Surrogate-model predictions

Q: What does estimated r2SCAN+rVV10 give for Al (110) deposited on TiAl (101)?
A: The interfacial work of separation is 2.68 J/m^2.

Task: estimate the estimated r2SCAN+rVV10 result for NdS (100) deposited on Sr2Ta2O7 (010) (remark: this method failed a lab check: work of separation).
Answer: interfacial work of separation 0.95 J/m^2

Task: estimate the estimated r2SCAN+rVV10 result for PtGe (101) deposited on TaB (111).
Answer: interfacial work of separation 3.4 J/m^2

Q: What does estimated r2SCAN+rVV10 give for Pnma Sb2S3(100) on C2/m As2Te3(001)?
A: The interfacial work of separation is 0.26 J/m^2.

Q: What does estimated r2SCAN+rVV10 give for Sb2Te (0001) deposited on Cs2O (0001) (remark: this method failed a lab check: work of separation)?
A: The interfacial work of separation is 0.39 J/m^2.

Q: What does estimated r2SCAN+rVV10 give for TiAl3 (112) deposited on Sr2Ge (001) (remark: this method failed a lab check: work of separation)?
A: The interfacial work of separation is 1.35 J/m^2.

Q: What does estimated r2SCAN+rVV10 give for SiS2 (110) deposited on TiO2 (112) (I41/amd)?
A: The interfacial work of separation is 0.22 J/m^2.

Task: estimate the estimated r2SCAN+rVV10 result for NiSb (10-11) deposited on TiGe2 (111).
Answer: interfacial work of separation 2.18 J/m^2

Task: estimate the estimated r2SCAN+rVV10 result for IrGe (101) deposited on MgGeAs2 (110) (remark: this method failed a lab check: work of separation).
Answer: interfacial work of separation 1.88 J/m^2

Q: What does estimated r2SCAN+rVV10 give for In (110) deposited on Ga (001)?
A: The interfacial work of separation is 1.01 J/m^2.

Task: estimate the estimated r2SCAN+rVV10 result for the AgMg (110)–NiSi2 (110) interface (remark: this method has passed no lab check, and failed one on pairs that react).
Answer: interfacial work of separation 1.97 J/m^2

Task: estimate the estimated r2SCAN+rVV10 result for BaMoO3 (100) deposited on Fe2B (101).
Answer: interfacial work of separation 2.67 J/m^2

Q: What does estimated r2SCAN+rVV10 give for WSi2 (101) deposited on RbTbSe2 (10-14) (remark: this method failed a lab check: work of separation)?
A: The interfacial work of separation is 0.82 J/m^2.

Q: What does estimated r2SCAN+rVV10 give for ScSb (100) deposited on Cd (0001)?
A: The interfacial work of separation is 0.81 J/m^2.

Q: What does estimated r2SCAN+rVV10 give for the La (001)–MoB2 (01−12) interface (remark: this method has passed no lab check, and failed one on pairs that react)?
A: The interfacial work of separation is 3.07 J/m^2.

Q: What does estimated r2SCAN+rVV10 give for Zn (0001) deposited on HgIn (11-20)?
A: The interfacial work of separation is 1.02 J/m^2.